At the ML-r²SCAN+rVV10 with HSE06 band edges level, Im-3m W(111) on R-3c LaAlO3(0001) (remark: this method failed a lab check) shows a Schottky barrier height for electrons of 1.09 eV. According to ML-r²SCAN+rVV10 with HSE06 band edges, Im-3m Nb(110)/Fm-3m K2S(111) (remark: this method failed a lab check) has a Schottky barrier height for electrons of 0.53 eV. According to ML-r²SCAN+rVV10 with HSE06 band edges, Im-3m Li(100) on R-3 CaSnF6(01-12) (remark: this method failed a lab check) has a Schottky barrier height for electrons of 0.33 eV. At the ML-r²SCAN+rVV10 with HSE06 band edges level, R-3m PtCoO2(0001)/Pnma BaSi2O5(100) (remark: this method failed a lab check) shows a Schottky barrier height for electrons of 2.47 eV. According to ML-r²SCAN+rVV10 with HSE06 band edges, Fm-3m TaC(100)/F-43m BeS(110) (remark: this method failed a lab check) has a Schottky barrier height for electrons of 1.40 eV. At the ML-r²SCAN+rVV10 with HSE06 band edges level, Fm-3m Co2FeAl(111)/P-3m1 BaMg2Sb2(10-11) (remark: this method failed a lab check) shows a Schottky barrier height for electrons of 0.25 eV. At the ML-r²SCAN+rVV10 with HSE06 band edges level, Pnma NiSi(111)/R-3m TlSbTe2(0001) (remark: this method failed a lab check) shows a Schottky barrier height for electrons of -0.18 eV. According to ML-r²SCAN+rVV10 with HSE06 band edges, C2/c Pd5B2(201)/P-3m1 CaMg2Sb2(0001) (remark: this method failed a lab check) has a Schottky barrier height for electrons of 0.81 eV.